Estimated by a model fitted to DFT

rutile (TiO2), P on Ti's site next to interstitial Co
functional: ML-predicted HSE06
complex binding energy, P_Ti(+1) + Co_i(+1) → P_Ti–Co_i(+2): 0.38 eV

3C-SiC, As replacing a Si atom paired with a V_C vacancy
functional: surrogate HSE06
binding energy for all-neutral constituents: 1.71 eV

silicon, Sr_Si-Fe_i pair
functional: estimated HSE06
binding energy associated with Sr_Si(+1) + Fe_i(+1) → Sr_Si–Fe_i(+2): 0.68 eV

A-type La2O3, C-on-O substitution and the Be_La substitutional defect side by side
functional: surrogate HSE06
binding energy, neutral complex from neutral partners: 3.61 eV

HfZrO4 (Pc), Li on the Hf sublattice in the first coordination shell of a single Sr atom replacing Hf, an ordered alloy
functional: ML-HSE06
binding energy of the -5 complex: -0.64 eV

zinc-blende GaAs, Cr interstitial directly beside substitutional B on the Ga site
functional: ML-estimated HSE06
binding energy for E_F pinned at the valence band's top: 0.12 eV

bixbyite In2O3, complex of substitutional carbon on the oxygen sublattice and a manganese atom at an interstitial site
functional: ML-estimated HSE06
binding energy (positive if they attract) (C_O(+2) + Mn_i(0) + 2 e⁻ → C_O–Mn_i(0)): 1.38 eV

C (Fd-3m), interstitial C atom directly beside a single Ba atom replacing C
functional: ML-HSE06
neutral-state association energy: 4.5 eV

h-BN (P63/mmc), silicon atom occupying a nitrogen site beside bromine on the nitrogen site
functional: surrogate HSE06
defect-pair binding energy for Br_N(+2) + Si_N(-1) → Br_N–Si_N(+1): 2.35 eV

monoclinic ZrO2, Si on the Zr sublattice and one W atom in place of a host Zr atom side by side
functional: surrogate HSE06
complex binding energy, Si_Zr(0) + W_Zr(+2) → Si_Zr–W_Zr(+2): 0.68 eV

quartz (SiO2) (P3221), phosphorus at a silicon site next to yttrium in place of one silicon atom
functional: surrogate HSE06
binding energy (Fermi level at mid-gap): 1.63 eV

monoclinic HfO2, nitrogen atom occupying an oxygen site paired with a nitrogen atom at an interstitial site
functional: surrogate HSE06
binding energy in the neutral charge state: 2.47 eV

wurtzite GaN, C replacing a Ga atom beside Ba at a Ga site
functional: surrogate HSE06
binding energy (positive if they attract) (Fermi level at mid-gap): 1.59 eV

rock-salt MgO, B_Mg substitution next to S substituting for O
functional: ML-predicted HSE06
binding energy (positive if they attract) (Fermi level at the conduction band's bottom): 1.7 eV

zinc-blende InP (F-43m), interstitial K atom immediately neighbouring the Ni interstitial
functional: ML-HSE06
binding energy (Fermi level at the conduction band's bottom): 0.1 eV

beta-Si3N4, Ba occupying one Si site and a single N vacancy on neighbouring sites
functional: ML-estimated HSE06
reaction energy gain for Ba_Si(-2) + v_N(+1) → Ba_Si–v_N(-1): 4.74 eV

zinc-blende GaSb, La_Ga-Te_Sb complex
functional: ML-HSE06
binding energy evaluated at the valence band's top: 0.22 eV

zinc-blende ZnS (F-43m), 1NN complex of C occupying one S site with C occupying one S site
functional: surrogate HSE06
E_B (neutral): 1.87 eV

ZnTe (F-43m), Hf_Zn-La_Zn complex
functional: surrogate HSE06
binding energy evaluated at the valence band's top: -0.46 eV

α-SnO (P4/nmm), Zr_Sn substitution beside substitutional Be on the Sn sublattice
functional: ML-HSE06
binding energy (positive if they attract) (Be_Sn(-1) + Zr_Sn(0) → Be_Sn–Zr_Sn(-1)): 0.12 eV

CuAu-I ordered InGaAs2 (P-4m2), 1NN complex of substitutional In on the As site with N substituting for As, an ordered alloy
functional: estimated HSE06
pair binding energy for a Fermi level at mid-gap: 0.5 eV

wurtzite ZnO (P63mc), V_Zn defect and the Re-on-Zn substitution on neighbouring sites
functional: ML-HSE06
binding energy associated with Re_Zn(+2) + v_Zn(-2) → Re_Zn–v_Zn(0): 2.17 eV

zinc-blende ZnSe (F-43m), Mg_Zn-H_i complex
functional: ML-estimated HSE06
equilibrium binding energy at the valence band's top: 0.17 eV

θ-Al2O3 (C2/m), Nb substituting for Al next to an extra, interstitial C atom
functional: ML-estimated HSE06
binding energy associated with Nb_Al(+2) + C_i(+2) → Nb_Al–C_i(+4): -1.87 eV

fluorite CaF2, Ag on Ca's site next to interstitial Cr
functional: ML-estimated HSE06
binding energy, neutral complex from neutral partners: 5.21 eV

bulk 2H-WS2, Nb_W-O_i pair
functional: ML-HSE06
pair binding energy at total charge -1: 0.21 eV

HfSiO4 (I41/amd), substitutional P on the Hf sublattice paired with Y at a Hf site
functional: ML-HSE06
fixed-charge binding energy (q = +1): 0.48 eV

germanium (Ge), substitutional vanadium dopant paired with a monovacancy
functional: ML-HSE06
E<sub>bind</sub> (vanadium<sub>Ge</sub>′ + v<sub>Ge</sub>′′ -> (vanadium<sub>Ge</sub>-v<sub>Ge</sub>)′′′, > 0 is attractive): 1.39 eV

cubic BAs (F-43m), Mg on the B sublattice and a single Cu interstitial on neighbouring sites
functional: ML-estimated HSE06
binding energy, neutral complex from neutral partners: 2.6 eV

wurtzite BeO, nearest-neighbor pair of phosphorus replacing an oxygen atom and phosphorus replacing an oxygen atom
functional: ML-HSE06
binding energy associated with P_O(+2) + P_O(+2) → P_O–P_O(+4): 1.35 eV

rutile SnO2, complex of Nb replacing a Sn atom and Nb substituting for Sn
functional: surrogate HSE06
energy gain upon Nb_Sn(+1) + Nb_Sn(+1) → Nb_Sn–Nb_Sn(+2): -0.18 eV

zircon, ZrSiO4, Nb on Si's site next to Re on Zr's site
functional: ML-HSE06
charge-neutral pair binding energy: 0.74 eV